{"formula": "amorphous Hf0.7Er0.3O1.85 on 4H-SiC", "xc": "ML-r2SCAN with hybrid band edges", "remark": "a learned potential made the glass; this method failed a lab check; 4f levels left out", "electron tunneling barrier [eV]": 0.7}
{"formula": "cubic TiN(100) on top of tetragonal CsAuCl3(001)", "xc": "ML-r2SCAN+rVV10 with HSE06 band edges", "remark": "this method failed a lab check", "n-type barrier height [eV]": 0.1}
{"formula": "ordered Ba0.5Sr0.5Ga2O4(100)", "sg": "Imm2", "case": "from the bulk band edges", "xc": "ML-r²SCAN", "ionization energy [eV]": 6.6}
{"formula": "ZrMn3O8", "sg": "Pc", "xc": "ML-r2SCAN+U", "bulk modulus B [GPa]": 195}